Predictions of a model fitted to DFT for real and hypothetical materials.

Sn(100) on GaN(10−10) (wurtzite structure) / ML-r²SCAN+rVV10 with HSE06 band edges / n-type barrier height: 1.08 eV
Au(001) on ZnF2(100) (rutile structure) / ML-r²SCAN+rVV10 with HSE06 band edges / n-type barrier height: 1.15 eV